Estimates for ideal, clean interfaces

surrogate r2SCAN+rVV10 predicts that Ta5Si3 (110) covered by Mo5Ge3 (110) has a work of separation of 5.44 J/m².

surrogate r2SCAN+rVV10 predicts that Fe3Al2Si4 (010) covered by NiSi2 (111) has a work of separation of 2.98 J/m².

surrogate r2SCAN+rVV10 gives monoclinic Al2O3 (100) covered by Zr3O (10-11) (remark: this method failed a lab check: work of separation) a work of separation of 1.23 J/m².

surrogate r2SCAN+rVV10 gives SrN2O6 (110) covered by ScPdSb (110) a work of separation of 0.83 J/m².

surrogate r2SCAN+rVV10 predicts that Ba3MgNb2O9 (11-20) covered by Nb2Se3 (10-1) (remark: this method failed a lab check: work of separation) has a work of separation of 0.94 J/m².

surrogate r2SCAN+rVV10 gives ScB2 (10-11) covered by Hf5Si3 (10-10) a work of separation of 3.82 J/m².

surrogate r2SCAN+rVV10 predicts that a Mg (0001) coating on NiSi2 (110) (remark: this method has passed no lab check, and failed one on pairs that react) has a work of separation of 1.79 J/m².

surrogate r2SCAN+rVV10 gives a CuPd (110) coating on SnO2-terminated BaSnO3 (001) (remark: this method failed a lab check: a work of adhesion's change between two substrates) a work of separation of 1.82 J/m².

surrogate r2SCAN+rVV10 gives a RuAl (110) coating on corundum-type In2O3 (0001) (remark: this method failed a lab check: a work of adhesion's change between two substrates) a work of separation of 1.69 J/m².

surrogate r2SCAN+rVV10 gives a La (001) coating on Si-terminated RuSi (111) (remark: this method has passed no lab check, and failed one on pairs that react) a work of separation of 3.47 J/m².

surrogate r2SCAN+rVV10 gives Th (111) covered by ThRh3 (100) a work of separation of 5 J/m².

surrogate r2SCAN+rVV10 predicts that ZnSiAs2 (110) covered by TiW (110) [bcc (110)] (remark: this method failed a lab check: work of separation) has a work of separation of 2.9 J/m².

surrogate r2SCAN+rVV10 gives TbAs (100) covered by YGe (001) a work of separation of 1.27 J/m².

surrogate r2SCAN+rVV10 gives RaF2 (111) covered by AlSb (111)B a work of separation of 0.92 J/m².

surrogate r2SCAN+rVV10 predicts that C2/m TiO(20-1) on I-42d CdSnAs2(110) (remark: this method failed a lab check: work of separation) has a work of separation of 1.76 J/m².

surrogate r2SCAN+rVV10 gives a Pd (111) coating on C54-type TiSi2 (010) (remark: this method has passed no lab check, and failed one on pairs that react) a work of separation of 4.21 J/m².